Predictions of a model fitted to DFT for known or invented materials

When monolayer PtS2 on TiS2 is calculated with ML-r2SCAN+rVV10 with HSE06 band edges (remark: this method failed a lab check), the n-type Schottky barrier is 1.6 eV.
We ran ML-r2SCAN+rVV10 with HSE06 band edges on 1L-InSe in contact with NiSi$_2$(110) (remark: this method failed a lab check) and found that its n-type Schottky barrier is 0.5 eV.
We ran ML-r2SCAN+rVV10 with HSE06 band edges on monolayer GaS on HfN(100) (remark: this method failed a lab check) and found that its n-type Schottky barrier is 0.6 eV.
We ran ML-r2SCAN+rVV10 with HSE06 band edges on monolayer ZrS3 on TaS2 (remark: this method failed a lab check) and found that its n-type Schottky barrier is 1.4 eV.
We ran ML-r2SCAN+rVV10 with HSE06 band edges on 1L-SnSe$_2$ in contact with Co(10$\bar{1}$0) (remark: this method failed a lab check) and found that its n-type Schottky barrier is 0.3 eV.
When 1L-ZrNCl in contact with Ru(0001) is calculated with ML-r2SCAN+rVV10 with HSE06 band edges (remark: this method failed a lab check), the n-type Schottky barrier is 0.1 eV.
We ran ML-r2SCAN+rVV10 with HSE06 band edges on 1L-PtS$_2$ in contact with Sb(0001) (remark: this method failed a lab check) and found that its n-type Schottky barrier is 0.4 eV.
When 1L-PtTe$_2$ in contact with In(101) is calculated with ML-r2SCAN+rVV10 with HSE06 band edges (remark: this method failed a lab check), the n-type Schottky barrier is 0.6 eV.
We ran ML-r2SCAN+rVV10 with HSE06 band edges on 1L-ZrS$_3$ in contact with Mo(110) (remark: this method failed a lab check) and found that its n-type Schottky barrier is 0.0 eV.
We ran ML-r2SCAN+rVV10 with HSE06 band edges on 1L-TiS$_3$ in contact with TaC(100) (remark: this method failed a lab check) and found that its n-type Schottky barrier is 0.1 eV.
When monolayer TiS3 on Ni(100) is calculated with ML-r2SCAN+rVV10 with HSE06 band edges (remark: this method failed a lab check), the n-type Schottky barrier is 0.1 eV.
We ran ML-r2SCAN+rVV10 with HSE06 band edges on 1L-MoSSe (S side down) in contact with Au(111) (remark: this method failed a lab check) and found that its n-type Schottky barrier is 0.4 eV.
When 1L-GeS in contact with 1T-TaSe$_2$ is calculated with ML-r2SCAN+rVV10 with HSE06 band edges (remark: this method failed a lab check), the n-type Schottky barrier is 1.8 eV.
We ran ML-r2SCAN+rVV10 with HSE06 band edges on 1L-SnO in contact with RuAl(110) (remark: this method failed a lab check) and found that its n-type Schottky barrier is 1.9 eV.
When 1L-ZrSe$_2$ in contact with Rh(110) is calculated with ML-r2SCAN+rVV10 with HSE06 band edges (remark: this method failed a lab check), the n-type Schottky barrier is 0.4 eV.
We ran ML-r2SCAN+rVV10 with HSE06 band edges on 1L-MoSSe (Se side down) in contact with Ir(111) (remark: this method failed a lab check) and found that its n-type Schottky barrier is 1.0 eV.
When monolayer SnS2 on ZrSiS is calculated with ML-r2SCAN+rVV10 with HSE06 band edges (remark: this method failed a lab check), the n-type Schottky barrier is 0.3 eV.
We ran ML-r2SCAN+rVV10 with HSE06 band edges on 1L-SnS in contact with NbSe$_2$ (remark: this method failed a lab check) and found that its n-type Schottky barrier is 1.9 eV.
When monolayer GaS on Zn(0001) is calculated with ML-r2SCAN+rVV10 with HSE06 band edges (remark: this method failed a lab check), the n-type Schottky barrier is 0.6 eV.
When 1L-BiOI in contact with Ag(100) is calculated with ML-r2SCAN+rVV10 with HSE06 band edges (remark: this method failed a lab check), the n-type Schottky barrier is -0.6 eV.
We ran ML-r2SCAN+rVV10 with HSE06 band edges on 1L-TiS$_3$ in contact with Pt(100) (remark: this method failed a lab check) and found that its n-type Schottky barrier is 0.2 eV.
When 1L-GaSe in contact with Ru(10$\bar{1}$0) is calculated with ML-r2SCAN+rVV10 with HSE06 band edges (remark: this method failed a lab check), the n-type Schottky barrier is 1.0 eV.
We ran ML-r2SCAN+rVV10 with HSE06 band edges on 1L-InSe in contact with PdBi$_2$ (remark: this method failed a lab check) and found that its n-type Schottky barrier is 0.1 eV.
We ran ML-r2SCAN+rVV10 with HSE06 band edges on 1L-phosphorene in contact with Pt$_3$Sn(111) (remark: this method failed a lab check) and found that its n-type Schottky barrier is 0.4 eV.